Output of a DFT surrogate for possibly hypothetical materials.

Zr5Si3/β-Ga2O3 (-201) by ML-r2SCAN with HSE06 band edges (remark: this method failed a lab check) => electron injection barrier -0.2 eV
LaMg11Co in C2/m by ML-r2SCAN => K_0 42 GPa
Al3V2GaO10 in C2/c, temperature: 300 by ML-r2SCAN => isotope-pure κ_ph at T = 300 K, averaged over directions (BTE, r2SCAN) 11 W m⁻¹ K⁻¹
Pd3MnRuO7 in I4mm by ML-r2SCAN+U => formation energy from the elements -1.0 eV per atom